Surrogate-model predictions

We ran ML-r2SCAN+rVV10 on MgF$_2$(100) deposited on CdCN$_2$(01-12) and found that its interfacial work of separation is 0.46 J/m².
We ran ML-r2SCAN+rVV10 on VN(100) deposited on Co$_2$FeAl(110) and found that its interfacial work of separation is 2.54 J/m².
When 4H SiC(0001)A deposited on LiO(0001) is calculated with ML-r2SCAN+rVV10, the interfacial work of separation is 4.47 J/m².
When SiC(110) (F-43m) deposited on PtAs$_2$(110) is calculated with ML-r2SCAN+rVV10, the interfacial work of separation is 3.25 J/m².
When TbNiSb(110) deposited on hexagonal BN(0001) is calculated with ML-r2SCAN+rVV10, the interfacial work of separation is 0.41 J/m².
When TaP(101) deposited on Ba$_3$As$_2$O$_8$(0001) is calculated with ML-r2SCAN+rVV10 (remark: this method failed a lab check: work of separation), the interfacial work of separation is 0.36 J/m².
When Rh(111) on N-ended Ta2N(11−21) (ε-Fe2N structure) is calculated with ML-r2SCAN+rVV10 (remark: this method has passed no lab check, and failed one on pairs that react), the interfacial work of separation is 3.52 J/m².
We ran ML-r2SCAN+rVV10 on YB$_4$(100) deposited on PtIn$_2$(111) and found that its interfacial work of separation is 2.09 J/m².
We ran ML-r2SCAN+rVV10 on Pm-3m NbIr3(111) on P63/mmc Os(0001) and found that its interfacial work of separation is 6.54 J/m².
When Ti$_2$N(210) deposited on SrPd$_5$(10-10) is calculated with ML-r2SCAN+rVV10, the interfacial work of separation is 4.77 J/m².
We ran ML-r2SCAN+rVV10 on LaRhO$_3$(110) deposited on GaAs(110) and found that its interfacial work of separation is 1.13 J/m².
We ran ML-r2SCAN+rVV10 on ZrRh$_3$(100) deposited on CaH$_2$(011) (remark: this method failed a lab check: work of separation) and found that its interfacial work of separation is 2.46 J/m².
We ran ML-r2SCAN+rVV10 on YPt$_3$(100) deposited on Ba$_2$ZrO$_4$(110) (remark: this method failed a lab check: work of separation) and found that its interfacial work of separation is 1.4 J/m².
We ran ML-r2SCAN+rVV10 on MgS(100) deposited on TlAlF$_4$(001) and found that its interfacial work of separation is 0.27 J/m².
We ran ML-r2SCAN+rVV10 on R-3m RbYS2(11-20) on P41212 TeO2(100) and found that its interfacial work of separation is 0.86 J/m².
We ran ML-r2SCAN+rVV10 on AlB$_2$(10-12) deposited on GdVO$_4$(110) (remark: this method failed a lab check: work of separation) and found that its interfacial work of separation is 1.27 J/m².